Approximate values: calculated results with some random noise added.

We report the approximate HSE06 hybrid DFT transition level above valence band (+1/-1) for the Sn_Ge–F_i pair in diamond-cubic germanium (Fd-3m) as -0.2 eV.
According to approximate r2SCAN meta-GGA, the transition level above valence band (+4/+3) for the Ge_Y–N_O pair in bixbyite yttrium oxide equals 0.24 eV.
The approximate r2SCAN meta-GGA prediction for the transition level above valence band (-1/-2) of the Vac_O–Vac_O pair in disilicon dinitride oxide (Cmc2_1) is 4.52 eV.
For interstitial H next to interstitial H in cubic Sc2O3 (Ia-3), approximate PBE0 gives the transition level above valence band (0/-2) as 4.76 eV.
For Ba on Hf's site next to W on Hf's site in monoclinic HfO2 (P21/c), the approximate r2SCAN meta-GGA transition level above valence band (-1/-2) is about 3.3 eV.
With the approximate PBE0 functional, the transition level above valence band (+1/0) for the In_Hf–Ta_Hf pair in baddeleyite-type hafnium oxide works out to about 0.40 eV.
Here the transition level above valence band (+1/0) for the Mg_B–H_i pair in boron nitride (F-43m) is given by approximate HSE06 hybrid DFT as -0.18 eV.
Method: approximate HSE06 hybrid DFT; property: transition level above valence band (0/-1); structure: the Sc_Hf–W_Hf pair in HZO (Pc, chemically ordered alloy); value: about 3.35 eV.
Property: transition level above valence band (+1/0); system: the C_Si–Li_i pair in α-quartz silica (P3_221) (remark: C_Si–Li_i can rearrange into a lower defect); approximate r2SCAN meta-GGA value: 4.34 eV.
The transition level above valence band (+1/0) for S on O's site next to a vacancy of Zn in wurtzite ZnO (P63mc) (remark: S_O–v_Zn can rearrange into a lower defect), according to approximate r2SCAN meta-GGA, is about 0.18 eV.
For reference, the approximate PBE0 transition level above valence band (0/-1) for Fe on Ga's site next to Mg on Ga's site in β-Ga2O3 (C2/m) is 1.9 eV.
Evaluating the transition level above valence band (-2/-3) for Al on Zr's site next to Ti on Hf's site in HfZrO4 (Pc, an ordered alloy) with approximate HSE06 hybrid DFT gives 5.68 eV.
For the Mg_Hf–Sc_Hf pair in HZO (Pc, chemically ordered alloy) (remark: the host may rearrange around Mg_Hf–Sc_Hf(+2); the host may rearrange around Mg_Hf–Sc_Hf(+1)), we find the approximate HSE06 hybrid DFT transition level above valence band (+2/+1) to be 0.4 eV.
